Sr(111)/YF3(001)
functional: ML-r²SCAN+rVV10
remark: this method failed a lab check
separation work: 0.85 J m⁻²

BaScAgTe3 [P2_1/m]
functional: ML-r²SCAN+rVV10
effective mass of electrons: 0.49 m0

BiCdO2At [P2_1/m]
functional: ML-r²SCAN+rVV10
effective mass of electrons: 0.41 m0

a-SiC0.582N0.236 (mass density 2.371 g cm⁻³)
functional: ML-r²SCAN+rVV10
remark: a learned potential made the glass
Young modulus: 167 GPa

P-3m1 Pr2O2Se(01-11) on P63/mmc BN(0001)
functional: ML-r²SCAN+rVV10 with HSE06 band edges
remark: 4f levels left out
valence-band offset (Pr2O2Se minus BN): 1.61 eV

Pb(001)/TaN-ended Ta2N(10−11)
functional: ML-r²SCAN+rVV10
remark: this method failed a lab check
separation work: 1.33 J m⁻²

La2Cu2P3PtAu2 [P-1]
functional: ML-r2SCAN
estimated energy band gap: 0.00 eV

ZrO2 with a crystalline Pt3Al metal gate
functional: ML-r2SCAN
remark: a learned potential made the glass
work of separation W_sep without relaxation: 1.94 J m⁻²

Cs2RbGa2NbV2O12 [C2/c], temperature: 300
functional: ML-r2SCAN
isotropic average of the lattice thermal conductivity tensor at 300 K without isotopic disorder (phonon Boltzmann equation, r2SCAN meta-GGA): 0.83 W/(m K)

BaSi2O5 [C2], at 300 K
functional: ML-r2SCAN
isotopically pure lattice thermal conductivity: 2.41 W/(m K)

Hf2NbC [P4/nmm]
functional: ML-r2SCAN
estimated energy band gap: 0.00 eV

a-Si–Ba–O–N (34.8 at.% Si, 8.7 at.% Ba, 13 at.% O and 43.5 at.% N)
functional: ML-r2SCAN
remark: a learned potential made the glass
low-frequency dielectric constant: 10.0

Ca2HIO6 [P1]
functional: ML-r2SCAN
effective hole mass: 9.6 m0

CaLaBi [I4/mmm], (1 1 2) slab
functional: ML-r²SCAN+rVV10
E_surf: 0.79 J m⁻²

GaSb/Zn0.1875Cd0.3125Mg0.5Se on GaSb(001)
functional: ML-HSE06 with spin–orbit coupling
remark: this method failed a lab check
valence-band offset (GaSb minus Zn0.1875Cd0.3125Mg0.5Se): 1.80 eV

Al0.25Ga0.75As0.0625Sb0.9375/AlAs on InP(001)
functional: ML-HSE06 with spin–orbit coupling
remark: this method failed a lab check
conduction-band offset (AlAs minus Al0.25Ga0.75As0.0625Sb0.9375): -0.37 eV